Machine-learning estimates, not calculations

orthorhombic Ni2Ge(001) with a tetragonal W2B(001) overlayer by surrogate r²SCAN+rVV10 → ideal work of separation 5.27 J/m²